monoclinic titanium platinum germanide (Ti2PtGe2) (space group C2/m) by ML-r2SCAN → largest intraband plasma frequency 2.47 eV